1. orthorhombic Zr(CO3)2 (Pbcn): ML-r2SCAN (remark: without LO-TO splitting) ω_max(Γ) 1711 cm^-1